amorphous indium tin oxide (In0.72Sn0.28O1.64) / ML-DFT (r2SCAN) (remark: a learned potential made the glass) / dielectric constant κ (static): 15.9
Ag8Cd4TiSi3Te8Se8 [No. 5] / ML-DFT (r2SCAN) / electronic dielectric permittivity ε_el (r2SCAN meta-GGA): 8.7
MgSiAs2 [I-42d] / ML-r²SCAN, averaged at 300 K, over all directions / average hole effective mass: 0.41 mₑ
YZr5Zn6 [No. 71] / ML-DFT (r2SCAN) / K_0: 102 GPa